Machine-learning estimates, not calculations

ML-DFT-HSE06 predicts that an Al–B defect pair (Al_Hf–B_Hf) in HfO2 in Pca21 has a pair binding energy (Fermi level in the middle of the gap, > 0 is attractive) of 0.37 eV.